| compound | theory | remark | electron injection barrier [eV] |
|---|---|---|---|
| Ti2Pd on GaAs(110) | ML-r2SCAN with HSE06 band edges | this method failed a lab check | 0.4 |